Machine-learning estimates, not calculations

| Crystal | Case | Functional | Remark | Result |
|---|---|---|---|---|
| tetragonal rutile tin dioxide | Al incorporated on the Sn sublattice adjacent to Mg incorporated on the Sn sublattice | ML-predicted HSE06 | shallow levels aren't counted | (+1/0) level relative to the valence band maximum 0.41 eV |
| 4H-silicon carbide | O incorporated on the C sublattice adjacent to Cl in an interstitial position | surrogate HSE06 | shallow levels aren't counted | (+3/+1) level relative to the valence band maximum 0.4 eV |